Rough figures, taken from calculations and perturbed at random

Q: What does approximate HSE06 give for the B monovacancy and the Be_B substitutional defect on neighbouring sites in c-BN (remark: Be_B–v_B can rearrange into a lower defect)?
A: The -1/-2 level, VBM-referenced is 2.48 eV.

Q: What does approximate HSE06 give for the V_Zn-H_i complex in InGaZnO4 (space group P2/m) (an ordered alloy) (remark: the host may rearrange around v_Zn–H_i(+2); a lower state of v_Zn–H_i(+2) may be missing; the host may rearrange around v_Zn(+1); a lower state of v_Zn(+1) may be missing)?
A: The energy released by the reaction v_Zn(+1) + H_i(+1) → v_Zn–H_i(+2) is 0.65 eV.

Q: What does approximate HSE06 give for interstitial sulfur diffusion in HfSiO4 (space group I41/amd) (zircon-type, charge +2)?
A: The kinetic barrier to long-range diffusion (along [0 0 1]) is 1.44 eV.

Task: estimate the approximate HSE06 result for the nearest-neighbour pair of B at a site normally held by Si and a single C atom replacing Si in diamond cubic Si (space group Fd-3m).
Answer: reaction energy gain for B_Si(-1) + C_Si(0) → B_Si–C_Si(-1) -0.98 eV

Q: What does approximate r2SCAN give for interstitial N diffusion in NiSi (space group Pnma) (orthorhombic)?
A: The migration barrier (along [1 0 0]) is 1.44 eV.

Task: estimate the approximate HSE06 result for one Li atom in an interstitial position and substitutional Sr on the Hf site side by side in monoclinic HfO2 (space group P21/c) (remark: the host may rearrange around Sr_Hf(0)).
Answer: binding energy in the neutral charge state 4.18 eV

Task: estimate the approximate HSE06 result for a nearest-neighbor pair of a F atom occupying a C site and a Be atom occupying a Si site in 4H-SiC.
Answer: equilibrium binding energy at mid-gap 3.52 eV

Q: What does approximate r2SCAN give for La migration by the interstitial mechanism in ZnTe (space group F-43m) (zinc-blende, charge +3) (remark: The r2SCAN search in the smaller supercell gave a path whose top lies 0.3 eV above this path's highest saddle in that same cell)?
A: The migration enthalpy (in all three dimensions) is 0.29 eV.

Task: estimate the approximate r2SCAN result for mobile interstitial Li in charge state +1 in AlAs (space group F-43m) (zinc-blende).
Answer: migration barrier (in all three dimensions) 0.77 eV

Task: estimate the approximate HSE06 result for Ge_i [+2] in SnO (space group P4/nmm) (tetragonal).
Answer: rate-limiting migration barrier (within the (0 0 1) plane) 0.85 eV

Q: What does approximate HSE06 give for the F_O-Si_La pair in A-type La2O3 (remark: some electrons of F_O–Si_La(-5) may be the host's own; F_O–Si_La(-5) may not be converged; the host may rearrange around F_O–Si_La(-5))?
A: The E_C − ε(0/-5) is 0.71 eV.

Task: estimate the approximate HSE06 result for Ca on Y's site next to F on O's site in cubic Y2O3 (space group Ia-3) (remark: a level of Ca_Y–F_O(-1) may be missing).
Answer: -1/-2 level below the conduction band minimum 0.08 eV